Neural-network predictions for known or invented materials (not simulated directly).

ML-DFT-r2SCAN run on TlGd2SmO6 (space group Pmmn) finished: ε(0) = 19
ML-DFT-r2SCAN run on ZrTi6Al2PdO4 (space group Fmm2) finished: intrinsic resistivity at 300 K = 84 μΩ cm